Estimates, from a fitted model

Columns: ML-estimated band gap E_g [electron-volts]; ML-estimated highest optical phonon frequency [wavenumbers]; ML-estimated indentation hardness [GPa]
SiS3Pd | 2.04 606 2.12
K2.85Na0.15Sb | 1.14 160 0.67
Cs2GeWO6 | 4.11 964 3.84
La1.98Y0.02O3 | 5.48 490 5.6
CeO2P0.0017As0.0025 | 3.28 478 8.6
Sb2Se1.7S1.3 | 1.32 291 0.78
Rb4Cu9Sb0.8Ga3.2S12 | 2.19 395 2.79
HgGa2O4 | 2.98 736 6.5
WHg2Li4SeS5 | 2.18 497 1.49
SePBr | 2.37 444 0.81
YbBa2SeO6 | 3.23 772 8.2
I3N | 1.57 793 0.69
CsCaI3 | 5.16 177 0.52
Cs1.9Rb0.1NaEuCl6 | 3.18 269 1.17
BaZrS2.2Se0.8 | 1.60 388 2.59
Zn10Si3O16 | 4.63 985 6.6